compound; space group; method; transverse sound speed [km/s]
Sr2Zn7AgPd6; #160; ML-r2SCAN meta-GGA; 1.9
SrAsInGe2; I-4m2; ML-r2SCAN meta-GGA; 1.9
Ba2Ag7In; #115; ML-r2SCAN meta-GGA; 1.3
Ba10Be5As2O23; P-3m1; ML-r2SCAN meta-GGA; 2.7
La6Zn4Ga3Ag2; #12; ML-r2SCAN meta-GGA; 1.9
BHg; Pmma; ML-r2SCAN meta-GGA; 1.6
CuFeMnSe3; P21/m; ML-r2SCAN+rVV10; 1.7
Sr9Sn3N2; #164; ML-r2SCAN+rVV10; 2.4